Surrogate-model predictions

TiGa3(001)/Bi2Ru2O7(100) junction by ML-predicted r²SCAN+rVV10 => W_sep 2.61 J/m2
Ir4Si5(001)/PtCoO2(0001) junction by ML-predicted r²SCAN+rVV10 => W_sep 5.74 J/m2
Nb3Sn(100)/Ir2Si(001) junction by ML-predicted r²SCAN+rVV10 => W_sep 4.35 J/m2
Im-3m Ta(110) on Pna21 BeSiN2(100) by ML-predicted r²SCAN+rVV10 (remark: this method failed a lab check: work of separation) => W_sep 3.26 J/m2
Ti2AlN(10-10)/LaMg3(110) junction by ML-predicted r²SCAN+rVV10 => W_sep 1.72 J/m2
Re(10-11)/Pt(100) junction by ML-predicted r²SCAN+rVV10 => W_sep 5.6 J/m2
HfW2(110)/Ti4O5(101) junction by ML-predicted r²SCAN+rVV10 => W_sep 4.23 J/m2
NbGa3(001)/K(111) junction by ML-predicted r²SCAN+rVV10 => W_sep 1.05 J/m2
Cr(100)/AgI(100) junction by ML-predicted r²SCAN+rVV10 (remark: this method failed a lab check: work of separation) => W_sep 1.3 J/m2
MnPt(110)/Pr2O2Te(103) junction by ML-predicted r²SCAN+rVV10 (remark: this method failed a lab check: work of separation) => W_sep 1.55 J/m2
ThN(100)/Ba2OTe(001) junction by ML-predicted r²SCAN+rVV10 (remark: this method failed a lab check: work of separation) => W_sep 0.71 J/m2
Fm-3m Ir(110) on P21/m PbTi3O7(001) by ML-predicted r²SCAN+rVV10 (remark: this method failed a lab check: work of separation) => W_sep 1.82 J/m2
NbB2(0001)/SrBr2(100) junction by ML-predicted r²SCAN+rVV10 (remark: this method failed a lab check: work of separation) => W_sep 0.83 J/m2
Ti3AlC(100)/RuSb2(101) junction by ML-predicted r²SCAN+rVV10 (remark: this method failed a lab check: work of separation) => W_sep 2.93 J/m2
AuZn(110)/Ni2Si(100) junction by ML-predicted r²SCAN+rVV10 => W_sep 3.01 J/m2
Pb(001) on Al-ended Ti3AlC2(0001) (312 MAX structure) by ML-predicted r²SCAN+rVV10 (remark: this method has passed no lab check, and failed one on pairs that react) => W_sep 1.23 J/m2
Ta2C(01-11)/Zr3O(10-11) junction by ML-predicted r²SCAN+rVV10 => W_sep 3.16 J/m2
BaMoO3(100)/As2Te3(100) junction by ML-predicted r²SCAN+rVV10 (remark: this method failed a lab check: work of separation) => W_sep 0.68 J/m2
hexagonal Co(0001)/LiGa(111) junction by ML-predicted r²SCAN+rVV10 => W_sep 2.48 J/m2
Na(110) on LaOBr(001) (matlockite structure) by ML-predicted r²SCAN+rVV10 (remark: this method failed a lab check: a work of adhesion's change between two substrates) => W_sep 0.28 J/m2
NaMgF3(001)/Sr2Nb2O7(010) junction by ML-predicted r²SCAN+rVV10 => W_sep 0.86 J/m2
SnSe2(0001)/InSe(0001) [P-6m2] junction by ML-predicted r²SCAN+rVV10 => W_sep 0.27 J/m2
Ag2BaSnSe4(001)/GdTaO4(010) junction by ML-predicted r²SCAN+rVV10 => W_sep 0.52 J/m2
TiAl(110)/CuAl(10-1) junction by ML-predicted r²SCAN+rVV10 => W_sep 2.97 J/m2
P6/mmm YB2(10-10) on P63/mmc Hf2S(10-10) by ML-predicted r²SCAN+rVV10 => W_sep 4.05 J/m2
BaMgF4(010)/La2TiO5(001) junction by ML-predicted r²SCAN+rVV10 => W_sep 1.15 J/m2
I4/mmm NbGa3(112) on Fd-3m YIr2(100) by ML-predicted r²SCAN+rVV10 => W_sep 3.77 J/m2
Fm-3m Ag(111) on P63/mmc Re(10-11) by ML-predicted r²SCAN+rVV10 => W_sep 3.5 J/m2
Tb(10-10)/MoB2(10-14) junction by ML-predicted r²SCAN+rVV10 => W_sep 3.7 J/m2
P63/mmc Os(0001) on Pm-3m RuAl(100) by ML-predicted r²SCAN+rVV10 => W_sep 5.52 J/m2
ScNiSb(110)/BaF2(110) junction by ML-predicted r²SCAN+rVV10 => W_sep 1.03 J/m2
BiSe2(10-1)/Ba2PbO4(110) junction by ML-predicted r²SCAN+rVV10 => W_sep 0.82 J/m2